Crystal; Method; Remark; Result
ZrN/Si(001) Schottky junction; ML-r²SCAN; -; interface energy 1.7 J/m²
TiO2(112) (I41/amd) on top of hexagonal Si3N4(10-10); ML-r²SCAN+rVV10; this method failed a lab check; work of separation 2.0 J/m²